RbDyS2 (R-3m), Fe on Dy's site, in the growth that favours it most by ML-r2SCAN+rVV10 with HSE06 band edges (remark: further charges may be stable) -> formation energy with Fermi level in mid gap 1.5 eV
interface of GaAs1−xPx (x = 0.125) with AlAs grown on GaAs(110) by ML-HSE06+SOC (remark: this method failed a lab check) -> electron barrier from the first layer into the second 0.0 eV
BeNi2Pt (P4/mmm), (111) surface by ML-r²SCAN -> work function 5.1 eV
amorphous Si0.6Al0.21Zr0.19O1.895 by ML-r2SCAN+rVV10 (remark: a learned potential made the glass) -> density 2.9 g/cm³
PbSe2(110) surface (I4/mcm) by ML-r2SCAN+rVV10 -> work function 4.7 eV
Ta5AlZr2 (P-42m) by ML-r²SCAN -> bulk modulus 157 GPa
MnO6Pt3 (Cmmm) by ML-HSE06 -> electronic permittivity 9
amorphous Ga0.5Al0.47Y0.03OxNy (N/(N+O) = 0.29) by an ML model of a learned potential -> density 3.8 g/cm³
WN/In2AsP(001) by ML-r2SCAN with HSE06 band edges (remark: this method failed a lab check) -> electron barrier -0.2 eV
Br6Li3Sm (R-3) by ML-r2SCAN+rVV10 -> formation energy -1.9 eV per atom
BaSr3Zn2 (C2/m) by ML-r²SCAN -> formation energy -0.1 eV per atom
Ni52P8W40 glass by ML-r²SCAN (remark: a learned potential made the glass) -> density 14.0 g/cm³